Machine-learning estimates, not calculations

When Cr3C2 (001) (Pnma) on Co2Si (100) (Pnma) is calculated with ML-r²SCAN+rVV10, the separation work is 5.07 J m⁻².
When I4/mmm TiH2(101) on Fm-3m SrTe(100) is calculated with ML-r²SCAN+rVV10 (remark: this method failed a lab check: work of separation), the separation work is 0.55 J m⁻².
When W2B (001) (I4/mcm) on NbAs (001) (I4_1md) is calculated with ML-r²SCAN+rVV10, the separation work is 5.18 J m⁻².
When Pm-3m RuAl(110) on P63/mmc BN(0001) is calculated with ML-r²SCAN+rVV10 (remark: this method failed a lab check: work of separation), the separation work is 0.46 J m⁻².
We ran ML-r²SCAN+rVV10 on the Cu (111)–CaF2 (111) interface (remark: this method failed a lab check: a work of adhesion's change between two substrates) and found that its ideal work of separation (W_sep) is 0.45 J m⁻².
When TlSbTe2 (0001) (R-3m) on Y3TaO7 (110) (C222_1) is calculated with ML-r²SCAN+rVV10, the separation work is 0.33 J m⁻².
When TaN (10-10) (P-6m2) on CaGa4O7 (100) (C2/c) is calculated with ML-r²SCAN+rVV10 (remark: this method failed a lab check: work of separation), the separation work is 1.67 J m⁻².
We ran ML-r²SCAN+rVV10 on YCu5 (0001) (P6/mmm) on LaCu2 (0001) (P6/mmm) and found that its separation work is 3 J m⁻².
When LiC (011) (Immm) on HfO2 (010) (Pbca) is calculated with ML-r²SCAN+rVV10, the separation work is 1.51 J m⁻².
When P63/mmc Ta2GaC(0001) on P42/mnm MoO2(101) is calculated with ML-r²SCAN+rVV10, the separation work is 3.8 J m⁻².
When NbAs2 (001) (C2/m) on TmMg (110) (Pm-3m) is calculated with ML-r²SCAN+rVV10, the separation work is 3.63 J m⁻².
We ran ML-r²SCAN+rVV10 on P63/mmc La(0001) on P63/mmc Cd(0001) and found that its separation work is 1.74 J m⁻².
When Sr (10-10) (P6_3/mmc) on NdCd (100) (Pm-3m) is calculated with ML-r²SCAN+rVV10, the separation work is 1.45 J m⁻².
We ran ML-r²SCAN+rVV10 on WN (10-10) (P-6m2) on As2O5 (100) (P2_12_12_1) (remark: this method failed a lab check: work of separation) and found that its separation work is 2.07 J m⁻².
We ran ML-r²SCAN+rVV10 on the Sn (100)–Ta2C (0001) interface (remark: this method has passed no lab check, and failed one on pairs that react) and found that its ideal work of separation (W_sep) is 3.23 J m⁻².
We ran ML-r²SCAN+rVV10 on CdSe (110) (F-43m) on SiSe2 (010) (Ibam) and found that its separation work is 0.19 J m⁻².